Task: estimate the ML-r2SCAN meta-GGA result for cubic Cu₁₄Fe₂LaPd₇ [Fm3̄m].
Answer: universal elastic anisotropy index 0.60

Task: estimate the ML-r2SCAN meta-GGA result for orthorhombic Al₂BiO₈Sb [Cmmm].
Answer: isochoric specific heat capacity (298 K) 0.410 J/(g K)

Q: What does ML-r2SCAN meta-GGA give for hexagonal Co₂Ga₂IrLa₃Zn₄ [P6̄2m]?
A: The elastic stiffness constant C11 is 121 GPa.

Q: What does ML-r2SCAN meta-GGA give for tetragonal AlGe₃Rh₄Y₂ [P4̄m2]?
A: The Debye temperature is 276 K.

Q: What does ML-r2SCAN meta-GGA give for tetragonal AuBa₅Pd₂ [I4/mcm]?
A: The ρ × λ (worst axis) is 44.0 ×10⁻¹⁶ Ω m².

Q: What does ML-r²SCAN+SOC give for tetragonal Cl₅InTl₄ [I4]?
A: The valence-band spin-splitting constant is 0.1008 eV Å.

Q: What does ML-r²SCAN+U and HSE06 give for trigonal Cr₂O₆Te [P3̄1m]?
A: The highest infrared-active longitudinal optical mode frequency is 770 1/cm.

Task: estimate the ML-r²SCAN+U result for triclinic BaLa₃Mn₂NbO₁₂Ti [P1].
Answer: volume per atom 13.2 Å^3/atom

Q: What does ML-r2SCAN meta-GGA give for orthorhombic As₅NbPb₉Se₈ [Immm]?
A: The universal elastic anisotropy index is 1.27.

Task: estimate the ML-r2SCAN meta-GGA result for orthorhombic Lu₃O₆Sc [Cmc2₁] (at 300 kelvin).
Answer: CV 2.56 MJ/(m³ K)

Task: estimate the ML-r²SCAN+rVV10 result for tetragonal As₁₂Bi₇Ga₇O₄₁ [P4̄2₁c] (at 300 kelvin).
Answer: 50% quantile of the κL-weighted phonon frequency distribution 30.2 1/cm

Task: estimate the ML-r²SCAN+rVV10 result for rhombohedral S₃Sc₂ [R3̄m].
Answer: m*h,∥c 0.284 m_e